Estimates for ideal, clean interfaces

MgAg(100) [Pm-3m] on a Hf$_{3}$Si$_{2}$(100) [P4/mbm] substrate by ML-r²SCAN+rVV10 → separation work 2.78 J/m^2